# ML estimates for known or invented materials (not first-principles results)

Ni<sub>2</sub>SiS<sub>3</sub> (No. 9)
functional: ML-r2SCAN+rVV10 and r2SCAN
total integrated IR intensity: 1678 km/mol

ZnSiAsP (Cc)
functional: ML-r2SCAN+rVV10 and r2SCAN
total integrated IR intensity: 1054 km/mol

LiB<sub>3</sub>H<sub>8</sub> (No. 6)
functional: ML-r²SCAN
total integrated IR intensity: 3455 km/mol

Lu<sub>2</sub>Zn<sub>2</sub>O<sub>5</sub> (No. 122)
functional: ML-r²SCAN
total integrated IR intensity: 5528 km/mol

K<sub>2</sub>SrV<sub>4</sub>O<sub>12</sub> (No. 123)
functional: ML-r²SCAN
total integrated IR intensity: 15178 km/mol

Na<sub>14</sub>Cu<sub>2</sub>S<sub>9</sub> (No. 147)
functional: ML-r2SCAN+U and HSE06
total integrated IR intensity: 4411 km/mol

Rb<sub>2</sub>MgBr<sub>4</sub> (No. 14)
functional: ML-r2SCAN+rVV10 and r2SCAN
total integrated IR intensity: 634 km/mol

CaIn3SeS6 (P-1)
functional: ML-r2SCAN+rVV10 and r2SCAN
total integrated IR intensity: 4485 km/mol

CaMg2In2N4 (Cm)
functional: ML-r²SCAN
total integrated IR intensity: 8343 km/mol

ScAsSe<sub>3</sub> (No. 33)
functional: ML-r2SCAN+rVV10 and r2SCAN
total integrated IR intensity: 1945 km/mol

GdCu<sub>2</sub>O<sub>2</sub>(AsO<sub>4</sub>) (No. 62)
functional: ML-r2SCAN and HSE06
total integrated IR intensity: 5850 km/mol

strontium zinc niobate (No. 164)
functional: ML-r²SCAN
total integrated IR intensity: 18275 km/mol